| crystal | symmetry | system | functional | remark | formation energy with Fermi level in mid gap [eV] |
|---|---|---|---|---|---|
| PtO(SeO4) | C2/c | point defect O(i), in the growth that favours it most | ML-r2SCAN+rVV10 with HSE06 band edges | further charges may be stable | 2.2 |